Task: estimate the ML-DFT (r2SCAN) result for WSc<sub>2</sub>O<sub>6</sub> (space group C2/m, #12).
Answer: hole mass 2.11 m₀

Task: estimate the ML-DFT (r2SCAN) result for TcPb<sub>2</sub>O<sub>4</sub> (space group P4<sub>2</sub>/mbc, #135).
Answer: optical permittivity ε<sub>opt</sub> 6.42

Q: What does ML-DFT (r2SCAN) give for an isolated Mn impurity in Fe (space group Fm-3m, #225)?
A: The dissolution energy from the elemental solute is 0.29 eV.

Q: What does ML-DFT (r2SCAN) give for amorphous 42.4Bi<sub>2</sub>O<sub>3</sub>–22.9In<sub>2</sub>O<sub>3</sub>–30.5TiO<sub>2</sub>–4.2Nb<sub>2</sub>O<sub>5</sub> (mol%) (remark: a learned potential made the glass)?
A: The static dielectric constant is 24.7.

Q: What does ML-DFT (r2SCAN) give for a neutral Ag-site vacancy in Ga<sub>2</sub>PtAg (space group P4/mmm, #123) (at the Ag-rich extreme)?
A: The ΔE<sub>f</sub> is -0.14 eV.

Q: What does ML-DFT (r2SCAN) give for PaZn<sub>2</sub>K<sub>3</sub>S<sub>6</sub> (space group C2/m, #12)?
A: The hole mass is 1.98 m₀.

Q: What does ML-r²SCAN+D3 give for amorphous Ge<sub>38</sub>Sc<sub>10</sub>Se<sub>52</sub> (remark: a learned potential made the glass)?
A: The energy of formation per atom is -0.34 eV/atom.

Task: estimate the ML-DFT (r2SCAN) result for Au/Mn site exchange in Au<sub>7</sub>Pd<sub>4</sub>Mn (space group P-1, #2) (charge: 0).
Answer: ΔE for site exchange of a nearby atom pair -0.01 eV

Q: What does ML-r²SCAN+rVV10 give for MgGeBi<sub>2</sub> (space group I-42d, #122)?
A: The shear modulus G is 10.7 GPa.

Task: estimate the ML-DFT (r2SCAN) result for chlorine in aluminum at 800 K.
Answer: segregation free energy at grain boundaries (ΔF<sub>seg</sub>) -1.39 eV

Task: estimate the ML-DFT (r2SCAN) result for InAuPd<sub>4</sub> (space group R-3c, #167).
Answer: Drude plasma frequency 5.36 eV

Q: What does ML-r²SCAN+rVV10 with HSE06 band edges give for orthorhombic Ca<sub>3</sub>Ti<sub>2</sub>O<sub>7</sub>(100) deposited on cubic Si(100), coincidence cell 2?
A: The valence band offset ΔE<sub>v</sub> (positive if lower in the substrate) is -3.35 eV.